Na2LiVO4 (Pnma)
functional: ML-DFT-HSE06
ε∞: 2.6

NpTeO6 (I4/m)
functional: ML-HSE06, on the structure from r²SCAN+U
ε∞: 4.4

B2O2S (C222)
functional: ML-DFT-r2SCAN
clamped-ion permittivity ε∞ computed with the r2SCAN functional: 3.3

Y3Au3As4 (I-43d)
functional: ML-DFT-r2SCAN
clamped-ion permittivity ε∞ computed with the r2SCAN functional: 21

Ba2Zn5Sb2Te10S (C2/c)
functional: ML-DFT-HSE06
ε∞: 9

GaF3 (R-3c)
functional: ML-DFT-r2SCAN
ε∞: 2.2

Ba2CrSbS6 (C2)
functional: ML-r²SCAN+U and HSE06
ε∞: 6.6

Nd3Tm3US11 (P1)
functional: ML-DFT-r2SCAN
clamped-ion permittivity ε∞ computed with the r2SCAN functional: 6.8

Ca3Sb2Te2S4 (R-3m)
functional: ML-DFT-HSE06
ε∞: 9

BaInGe4N7 (P63mc)
functional: ML-DFT-r2SCAN
clamped-ion permittivity ε∞ computed with the r2SCAN functional: 5.6

K9Na6Ta5S20 (C2221)
functional: ML-DFT-HSE06
ε∞: 3.4

ordered SrTe0.5Se0.5 (R-3m)
functional: ML-r²SCAN and r²SCAN+rVV10
ε∞: 5.1

Ba(AsF4)2 (C2/m)
functional: ML-DFT-r2SCAN
ε∞: 2.5

MnGaInSe4 (I-4)
functional: ML-DFT-HSE06
ε∞: 6.2

Sm2Ga3SiO9 (Cmm2)
functional: ML-DFT-HSE06
ε∞: 3.7

Rb3SrMg3ZrF15 (R3)
functional: ML-DFT-r2SCAN
ε∞: 2.1

Ac9Sc3Bi4O24 (P21)
functional: ML-DFT-HSE06
ε∞: 4.4

Ce3HfTcO10 (R3m)
functional: ML-DFT-r2SCAN
ε∞: 7.1

K4BaSi3O9 (Ama2)
functional: ML-DFT-r2SCAN
ε∞: 2.6

Bi2Ge2O7 (P21/c)
functional: ML-DFT-r2SCAN
clamped-ion permittivity ε∞ computed with the r2SCAN functional: 4.2

BaCu3NbO5 (C2/m)
functional: ML-DFT-HSE06
ε∞: 4.8

ThOBr (R-3m)
functional: ML-HSE06, on the structure from r²SCAN
ε∞ (HSE06): 5.6

ordered Si3Sb2.4As1.6 (P63/m)
functional: ML-DFT-r2SCAN
clamped-ion permittivity ε∞ computed with the r2SCAN functional: 12

Mn3CdPtF21 (P-1)
functional: ML-r²SCAN and HSE06
ε∞: 2.7